ML-HSE06 + spin-orbit coupling predicts that the Si$_{0.75}$Ge$_{0.25}$/Si$_{0.03125}$Ge$_{0.96875}$ interface on a (110) Si$_{0.875}$Sn$_{0.125}$ substrate (remark: this method failed a lab check) has a barrier height for electrons going from Si$_{0.75}$Ge$_{0.25}$ to Si$_{0.03125}$Ge$_{0.96875}$ of 0.3 eV.
ML-HSE06 + spin-orbit coupling gives the Al$_{0.0625}$Ga$_{0.9375}$P/AlAs$_{0.75}$P$_{0.25}$ interface on a (001) GaAs$_{0.4375}$P$_{0.5625}$ substrate (remark: this method failed a lab check) a barrier height for electrons going from Al$_{0.0625}$Ga$_{0.9375}$P to AlAs$_{0.75}$P$_{0.25}$ of -0.3 eV.
ML-HSE06 + spin-orbit coupling predicts that the In$_{0.5625}$Al$_{0.1875}$Ga$_{0.25}$As/GaAs interface on a (001) InP substrate (remark: this method failed a lab check) has a barrier height for electrons going from In$_{0.5625}$Al$_{0.1875}$Ga$_{0.25}$As to GaAs of 0.1 eV.
ML-HSE06 + spin-orbit coupling predicts that the Al$_{0.25}$Ga$_{0.75}$Sb/In$_{0.375}$Ga$_{0.625}$As$_{0.3125}$Sb$_{0.6875}$ interface on a (001) In$_{0.25}$Al$_{0.75}$Sb substrate (remark: this method failed a lab check) has a barrier height for electrons going from Al$_{0.25}$Ga$_{0.75}$Sb to In$_{0.375}$Ga$_{0.625}$As$_{0.3125}$Sb$_{0.6875}$ of -0.6 eV.
ML-HSE06 + spin-orbit coupling predicts that the ZnS$_{0.125}$Se$_{0.875}$/MgS$_{0.875}$Te$_{0.125}$ interface on a (110) Ge substrate (remark: this method failed a lab check) has a barrier height for electrons going from ZnS$_{0.125}$Se$_{0.875}$ to MgS$_{0.875}$Te$_{0.125}$ of 0.6 eV.
ML-HSE06 + spin-orbit coupling predicts that the ZnSe$_{0.3125}$Te$_{0.6875}$/In$_{0.0625}$Al$_{0.0625}$Ga$_{0.875}$As interface on a (110) Si$_{0.25}$Ge$_{0.75}$ substrate (remark: this method failed a lab check) has a barrier height for electrons going from ZnSe$_{0.3125}$Te$_{0.6875}$ to In$_{0.0625}$Al$_{0.0625}$Ga$_{0.875}$As of -0.3 eV.
ML-HSE06 + spin-orbit coupling gives the ZnSe/ZnS$_{0.6875}$Te$_{0.3125}$ interface on a (001) GaAs$_{0.875}$P$_{0.125}$ substrate (remark: this method failed a lab check) a barrier height for electrons going from ZnSe to ZnS$_{0.6875}$Te$_{0.3125}$ of 0.1 eV.
ML-HSE06 + spin-orbit coupling predicts that the In$_{0.0625}$Ga$_{0.9375}$As/Ge$_{0.90625}$Sn$_{0.09375}$ interface on a (001) Ge substrate (remark: this method failed a lab check) has a barrier height for electrons going from In$_{0.0625}$Ga$_{0.9375}$As to Ge$_{0.90625}$Sn$_{0.09375}$ of 0.0 eV.
ML-HSE06 + spin-orbit coupling predicts that Ge/Al0.25Ga0.75As0.6875Sb0.3125 on InP(001) (remark: this method failed a lab check) has a barrier height for electrons going from Ge to Al$_{0.25}$Ga$_{0.75}$As$_{0.6875}$Sb$_{0.3125}$ of 0.4 eV.
ML-HSE06 + spin-orbit coupling gives the In$_{0.875}$Ga$_{0.125}$As/InAs$_{0.375}$P$_{0.625}$ interface on a (001) In$_{0.25}$Ga$_{0.75}$As substrate (remark: this method failed a lab check) a barrier height for electrons going from In$_{0.875}$Ga$_{0.125}$As to InAs$_{0.375}$P$_{0.625}$ of 0.3 eV.
ML-HSE06 + spin-orbit coupling predicts that the AlSb/In$_{0.5625}$Al$_{0.4375}$As interface on a (110) In$_{0.0625}$Al$_{0.9375}$Sb substrate (remark: this method failed a lab check) has a barrier height for electrons going from AlSb to In$_{0.5625}$Al$_{0.4375}$As of -1.2 eV.
ML-HSE06 + spin-orbit coupling gives the In$_{0.0625}$Al$_{0.9375}$As/AlAs interface on a (001) InP substrate (remark: this method failed a lab check) a barrier height for electrons going from In$_{0.0625}$Al$_{0.9375}$As to AlAs of 0.0 eV.
ML-HSE06 + spin-orbit coupling predicts that In0.375Al0.625As/GaSb on GaSb(110) (remark: this method failed a lab check) has a barrier height for electrons going from In$_{0.375}$Al$_{0.625}$As to GaSb of 0.5 eV.
ML-HSE06 + spin-orbit coupling gives the AlAs$_{0.125}$P$_{0.875}$/Al$_{0.125}$Ga$_{0.875}$P interface on a (001) Al$_{0.625}$Ga$_{0.375}$P substrate (remark: this method failed a lab check) a barrier height for electrons going from AlAs$_{0.125}$P$_{0.875}$ to Al$_{0.125}$Ga$_{0.875}$P of 0.5 eV.
ML-HSE06 + spin-orbit coupling predicts that Hg0.1875Mg0.8125S/Al0.6875Ga0.3125As on GaAs0.375P0.625(001) (remark: this method failed a lab check) has a barrier height for electrons going from Hg$_{0.1875}$Mg$_{0.8125}$S to Al$_{0.6875}$Ga$_{0.3125}$As of 0.4 eV.
ML-HSE06 + spin-orbit coupling gives the InAs/In$_{0.5625}$Ga$_{0.4375}$As$_{0.125}$P$_{0.875}$ interface on a (001) GaAs substrate (remark: this method failed a lab check) a barrier height for electrons going from InAs to In$_{0.5625}$Ga$_{0.4375}$As$_{0.125}$P$_{0.875}$ of 0.7 eV.
ML-HSE06 + spin-orbit coupling predicts that In0.8125Al0.1875As/In0.6875Al0.3125P on In0.875Al0.125As(001) (remark: this method failed a lab check) has a barrier height for electrons going from In$_{0.8125}$Al$_{0.1875}$As to In$_{0.6875}$Al$_{0.3125}$P of 0.6 eV.
ML-HSE06 + spin-orbit coupling predicts that the GaAs/Al$_{0.1875}$Ga$_{0.8125}$As$_{0.75}$P$_{0.25}$ interface on a (001) InP substrate (remark: this method failed a lab check) has a barrier height for electrons going from GaAs to Al$_{0.1875}$Ga$_{0.8125}$As$_{0.75}$P$_{0.25}$ of 0.3 eV.
ML-HSE06 + spin-orbit coupling gives the In$_{0.375}$Al$_{0.5625}$Ga$_{0.0625}$As$_{0.25}$Sb$_{0.75}$/Al$_{0.25}$Ga$_{0.75}$Sb interface on a (110) GaSb substrate (remark: this method failed a lab check) a barrier height for electrons going from In$_{0.375}$Al$_{0.5625}$Ga$_{0.0625}$As$_{0.25}$Sb$_{0.75}$ to Al$_{0.25}$Ga$_{0.75}$Sb of 0.0 eV.
ML-HSE06 + spin-orbit coupling gives the In$_{0.4375}$Ga$_{0.5625}$As/In$_{0.3125}$Al$_{0.6875}$As interface on a (001) InAs substrate (remark: this method failed a lab check) a barrier height for electrons going from In$_{0.4375}$Ga$_{0.5625}$As to In$_{0.3125}$Al$_{0.6875}$As of 0.8 eV.
ML-HSE06 + spin-orbit coupling predicts that In0.1875Al0.125Ga0.6875N/GaN on In0.1875Ga0.8125N(0001) (remark: this method failed a lab check) has a barrier height for electrons going from In$_{0.1875}$Al$_{0.125}$Ga$_{0.6875}$N to GaN of 0.3 eV.
ML-HSE06 + spin-orbit coupling predicts that the In$_{0.0625}$Al$_{0.9375}$As/In$_{0.3125}$Al$_{0.6875}$As interface on a (001) GaAs substrate (remark: this method failed a lab check) has a barrier height for electrons going from In$_{0.0625}$Al$_{0.9375}$As to In$_{0.3125}$Al$_{0.6875}$As of 0.1 eV.
ML-HSE06 + spin-orbit coupling predicts that GaAs0.625P0.375/Al0.9375Ga0.0625As on GaAs(001) (remark: this method failed a lab check) has a barrier height for electrons going from GaAs$_{0.625}$P$_{0.375}$ to Al$_{0.9375}$Ga$_{0.0625}$As of -0.1 eV.
ML-HSE06 + spin-orbit coupling predicts that the GaAs/In$_{0.1875}$Ga$_{0.8125}$As$_{0.25}$Sb$_{0.75}$ interface on a (001) ZnTe substrate (remark: this method failed a lab check) has a barrier height for electrons going from GaAs to In$_{0.1875}$Ga$_{0.8125}$As$_{0.25}$Sb$_{0.75}$ of 0.3 eV.